Estimates, from a fitted model

Each compound, then its ML-estimated E_g [electronvolts]
Li$_{2}$ZnTe$_{4}$Sn is 1.08
CuIr4Pb6O20H2 is 0.90
ScP0.4N0.6 is 0.92
Ba2LaTaO6 is 4.48
In$_{2}$La(PO$_{4}$)$_{3}$ is 4.83
Zn$_{4}$Ga$_{4}$GeSe$_{12}$ is 2.30
Cu3NbS2.58Se1.42 is 2.30
SiSeO is 4.23
CsSbAs$_{1.4}$In$_{0.6}$S$_{6}$ is 2.15
GaAs$_{0.38}$P$_{0.62}$ is 2.05
RbHgCl$_{3}$ [I4/mmm, #139] is 3.22
LiRe$_{0.01}$I$_{0.99}$ is 5.53
MoGeS$_{4}$ is 1.62
Ba$_{2}$AsSbS$_{5}$ is 1.95
EuInAg$_{2}$Se$_{4}$ is 1.38
NaZn$_{2}$I$_{4}$Br is 4.05